These calculated values have been blurred a little, so none is exact

monoclinic HfO2, In replacing a Hf atom next to an Y_Hf substitution
functional: approximate HSE06
remark: the host may rearrange around In_Hf–Y_Hf(0)
neutral-state association energy: 0.65 eV

4H-SiC, C monovacancy as a nearest neighbour of a vacancy left by a missing C atom
functional: approximate HSE06
transition level above valence band (+1/0): 1.23 eV

germanium, S at a Ge site paired with substitutional Sb on the Ge sublattice
functional: approximate HSE06
remark: at or just beyond a band edge in HSE06
+1/-1 thermodynamic level (from VBM): 0.89 eV

anatase TiO2 (space group I41/amd), Al on Ti's site next to Y on Ti's site
functional: approximate HSE06
binding energy (positive if they attract) (Al_Ti(-1) + Y_Ti(-1) → Al_Ti–Y_Ti(-2)): 0.16 eV

wurtzite AlN, Ge on Al's site next to a vacancy of N
functional: approximate HSE06
remark: a lower state of Ge_Al–v_N(-3) may be missing
ε(-2/-3) − E_V: 4.76 eV

orthorhombic Si2N2O, complex of a vacant O site and a V_Si vacancy
functional: approximate HSE06
remark: v_Si can rearrange into a lower defect
binding energy (positive if they attract) (v_O(0) + v_Si(-1) → v_O–v_Si(-1)): 3.99 eV

wurtzite GaN, Al at a site normally held by Ga next to the In_Ga substitutional defect
functional: approximate HSE06
binding energy associated with Al_Ga(0) + In_Ga(0) → Al_Ga–In_Ga(0): -0.38 eV

zinc-blende GaAs, Be substituting for Ga and a vacant Ga site side by side
functional: approximate HSE06
remark: Be_Ga–v_Ga can rearrange into a lower defect; v_Ga can rearrange into a lower defect
pair binding energy at total charge -2: 0.12 eV

silicon, As_Si substitution paired with a Si interstitial
functional: approximate HSE06
remark: As_Si–Si_i(-1) has rearranged away from the named sites
binding energy (Fermi level at the conduction band's bottom): 1.3 eV

monoclinic Ga2O3, Li on Ga's site
functional: approximate HSE06
position of the -1/-2 level above the VBM: 1.19 eV

Hf0.5Zr0.5O2 in hafnia's polar orthorhombic form, with Hf and Zr in alternate (001) planes, La_Hf-Ti_Hf pair
functional: approximate HSE06
neutral-state association energy: 0.16 eV

zinc-blende GaP (space group F-43m), Zn replacing a Ga atom paired with a Ga vacancy
functional: approximate HSE06
remark: Zn_Ga–v_Ga(-1) can rearrange into a lower defect; the host may rearrange around Zn_Ga–v_Ga(-1); Zn_Ga–v_Ga can rearrange into a lower defect; v_Ga can rearrange into a lower defect
stabilization energy of the pair in Zn_Ga(-1) + v_Ga(0) → Zn_Ga–v_Ga(-1): 0.72 eV